However they are worded, all statements below give machine-learned estimates of the named method's results, not calculations or measurements. Some random noise has been added.

The ML-predicted r2SCAN prediction for the segregation energy (best interface site versus semiconductor bulk, negative values favour pile-up) of a substitutional P atom at the interface of SiGe(001) with an overlayer of Nb5Si3 (remark: an idealized interface) is about -1.2 eV.
Evaluating the segregation energy (energy change on moving the dopant from inside the semiconductor to its most stable interface site) for a single Zn interstitial at the interface of amorphous Y2O3 on Si(001) (remark: an idealized interface; a learned potential made the glass) with ML-predicted r2SCAN gives -0.91 eV.
For the segregation energy (dopant energy at the best interface site minus that inside the semiconductor) of the C_Ge substitutional defect at the boundary between Ge(111) and a film of CoSi2 (remark: an idealized interface), ML-predicted r2SCAN yields 1.0 eV.
The ML-predicted r2SCAN data give the segregation energy per dopant atom for an interstitial Al atom at the junction of PtSi (MnP type) and SiGe(110) (remark: an idealized interface) as about -3.0 eV.
The entry for an extra N atom between lattice sites at an interface site in the CoSi (FeSi type)/SiGe(001) stack (remark: an idealized interface) records the ML-predicted r2SCAN bulk-to-interface transfer energy (dopant energy at the best interface site minus that in the semiconductor) as -1.96 eV.
[ML-predicted r2SCAN] The interface segregation energy for an interstitial Co atom at the interface of ErSi on Ge(001) (remark: an idealized interface) is -1.7 eV.
Going by ML-predicted r2SCAN, the segregation energy for one Na atom in an interstitial position sitting between the ZrAg film and the Si(001) surface (remark: an idealized interface) should be about -2.08 eV.
In this work, the segregation energy (final minus initial energy as the dopant leaves the semiconductor interior for the best interface site) for the Fe_i defect at the junction of amorphous Ga0.7La0.3O1.5 and Si(001) (remark: an idealized interface; a learned potential made the glass) at the ML-predicted r2SCAN level is -0.01 eV.
As for one Mo atom in an interstitial position at the Hf5Ge3 (Mn5Si3 type)/Si(111) interface (remark: an idealized interface), the minimum segregation energy (interface minus semiconductor interior, at the most favourable site) with ML-predicted r2SCAN comes out at about -2.59 eV.
Applied to one Pt atom in an interstitial position at the interface that Si(001) forms with Ca5Ge3 (remark: an idealized interface), ML-predicted r2SCAN gives the segregation energy (dopant energy at the best interface site minus that inside the semiconductor) as -1.75 eV.
Here the dopant segregation energy for substitutional Bi on the Si site at the TaV2/Si(110) interface (remark: an idealized interface) is given by ML-predicted r2SCAN as -1.22 eV.
The short answer is that the ML-predicted r2SCAN bulk-to-interface transfer energy (dopant energy at the best interface site minus that in the semiconductor) for a single Cr interstitial at the interface of SiGe(001) with an overlayer of Ni2Si (remark: an idealized interface) is -2.00 eV.
Based on ML-predicted r2SCAN, the segregation energy (minimum dopant energy over interface sites minus its energy within the semiconductor) for the Ta_i defect at the buried interface of Mo-covered Si(110) (remark: an idealized interface) is estimated at -3.0 eV.
ML-predicted r2SCAN puts the segregation energy for interstitial C in the interfacial region of Ga (α-gallium)/Si(001) (remark: an idealized interface) at -1.60 eV.
This section concerns Hf at an interstitial site at the boundary between Si(001) and a film of Hf3Ge2 (U3Si2 type) (remark: an idealized interface), whose best-site segregation energy (interface minus semiconductor interior) in ML-predicted r2SCAN is -2.9 eV.
Next is an extra N atom between lattice sites at the plane of contact between Ta and Si(110) (remark: an idealized interface), where ML-predicted r2SCAN puts the interfacial dopant segregation energy at about -2.1 eV.
With ML-predicted r2SCAN, the segregation energy (negative when the best interface site is more stable than a site inside the semiconductor) for a single Zr interstitial at the buried interface of Lu3Si5-covered Si(111) (remark: an idealized interface) is about -0.9 eV.
